Machine-learning estimates, not calculations

With ML-predicted DFT (r2SCAN), we obtain for diffusion of the Sc_C-V_C complex in 3C-silicon carbide [F4̄3m, no. 216] (q=+3) a migration barrier of 5.58 eV.